Surrogate-model predictions

Crystal, Method, Remark, Interfacial work of separation [J m⁻²]
SnS2 (0001) [P-3m1]/MgI2 (0001) [P-3m1] interface, estimated r²SCAN+rVV10, -, 0.2
R32 Ni3Se2(10-11) on Fm-3m Co2MnGa(110), estimated r²SCAN+rVV10, -, 2.06
P-3m1 Ti2O(01-11) on Fd-3m Mg2GeO4(110), estimated r²SCAN+rVV10, this method failed a lab check: work of separation, 2.58
Pd (111)/YAlO3 (001) (orthorhombic perovskite type), estimated r²SCAN+rVV10, this method failed a lab check: a work of adhesion's change between two substrates, 1.5